Approximate values from a learned model (not simulated directly):

We ran ML-r2SCAN on tetragonal Rh2ZnGa (space group #123) and found that its bulk modulus K is 206 GPa.
We ran ML-r2SCAN+rVV10 on monoclinic Lu6Zn3Cd3PtBr22 (space group #5) and found that its bulk modulus K is 17.5 GPa.
When rhombohedral NdSc7Hf8Cl16 (space group #166) is calculated with ML-r2SCAN, the bulk modulus K is 29.7 GPa.
When Na2BaCoV2O8 (space group P-3) is calculated with ML-r2SCAN+U, the bulk modulus K is 76 GPa.